# Estimates from a network trained on simulations for materials that may not exist (not calculations)

ML-r²SCAN run on Zr2Sb3 (P63/mmc) finished: volume-normalised absorption cross-section of a small spherical particle in water over 700–1350 nm = 5.02 μm²/μm³
ML-r2SCAN+rVV10 run on rhombohedral AuBi2Sb (R-3m) finished: volume-normalised absorption cross-section of a small spherical particle in water over 700–1350 nm = 1.09 μm²/μm³
ML-r²SCAN run on trigonal Ni3Zn2Ge (P-3m1) finished: volume-normalised absorption cross-section of a small spherical particle in water over 700–1350 nm = 8.32 μm²/μm³
ML-r2SCAN+rVV10 run on monoclinic Y6AlP2Te3 (C2/m) finished: volume-normalised absorption cross-section of a small spherical particle in water over 700–1350 nm = 10.3 μm²/μm³
ML-r²SCAN run on CoNiCuAl (F-43m) finished: volume-normalised absorption cross-section of a small spherical particle in water over 700–1350 nm = 4.17 μm²/μm³
ML-r²SCAN run on Tm2HfMnP3 (P-62m) finished: volume-normalised absorption cross-section of a small spherical particle in water over 700–1350 nm = 6.60 μm²/μm³
ML-r²SCAN run on CaMo2Co6 (Cmmm) finished: volume-normalised absorption cross-section of a small spherical particle in water over 700–1350 nm = 3.62 μm²/μm³
ML-r²SCAN run on Sr20Y7In7Ni2Pd21 (P21/m) finished: volume-normalised absorption cross-section of a small spherical particle in water over 700–1350 nm = 6.89 μm²/μm³
ML-r2SCAN+rVV10 run on monoclinic SrHf4Te8 (C2/m) finished: volume-normalised absorption cross-section of a small spherical particle in water over 700–1350 nm = 5.42 μm²/μm³
ML-r²SCAN run on Ba3YHf2Zr6Sc15Ti5 (I4/mmm) finished: volume-normalised absorption cross-section of a small spherical particle in water over 700–1350 nm = 5.28 μm²/μm³
ML-r²SCAN run on rhombohedral La2Ti2NiSn6W3 (R3m) finished: volume-normalised absorption cross-section of a small spherical particle in water over 700–1350 nm = 4.28 μm²/μm³
ML-r²SCAN run on tetragonal SrBiAsF (P4/nmm) finished: volume-normalised absorption cross-section of a small spherical particle in water over 700–1350 nm = 7.09 μm²/μm³
ML-r²SCAN run on Mg6Ni16Si7 (Fm-3m) finished: volume-normalised absorption cross-section of a small spherical particle in water over 700–1350 nm = 4.70 μm²/μm³
ML-r²SCAN run on La35Mg5Sc4Co16Sn7 (Cmmm) finished: volume-normalised absorption cross-section of a small spherical particle in water over 700–1350 nm = 5.03 μm²/μm³
ML-r²SCAN run on trigonal TiVGeN (P-3m1) finished: volume-normalised absorption cross-section of a small spherical particle in water over 700–1350 nm = 4.66 μm²/μm³
ML-r²SCAN run on tetragonal Ge2Pd3Ag (P4mm) finished: volume-normalised absorption cross-section of a small spherical particle in water over 700–1350 nm = 5.47 μm²/μm³
ML-r²SCAN run on LaCa2Cu2Al7 (R-3m) finished: volume-normalised absorption cross-section of a small spherical particle in water over 700–1350 nm = 4.49 μm²/μm³
ML-r²SCAN run on cubic GaSn (Pm-3m) finished: volume-normalised absorption cross-section of a small spherical particle in water over 700–1350 nm = 0.93 μm²/μm³
ML-r²SCAN run on orthorhombic Ta3P2Se (Immm) finished: volume-normalised absorption cross-section of a small spherical particle in water over 700–1350 nm = 4.80 μm²/μm³
ML-r²SCAN run on orthorhombic YNi5Ga2 (Immm) finished: volume-normalised absorption cross-section of a small spherical particle in water over 700–1350 nm = 3.88 μm²/μm³
ML-r²SCAN run on trigonal Pd4Cu4Ag (P-3m1) finished: volume-normalised absorption cross-section of a small spherical particle in water over 700–1350 nm = 4.69 μm²/μm³
ML-r²SCAN run on tetragonal CaSc2Pd3 (P4/mmm) finished: volume-normalised absorption cross-section of a small spherical particle in water over 700–1350 nm = 5.64 μm²/μm³
ML-r²SCAN run on orthorhombic LaFrFe (Imm2) finished: volume-normalised absorption cross-section of a small spherical particle in water over 700–1350 nm = 6.61 μm²/μm³
ML-r²SCAN run on tetragonal Au8Ge (I4/mmm) finished: volume-normalised absorption cross-section of a small spherical particle in water over 700–1350 nm = 2.42 μm²/μm³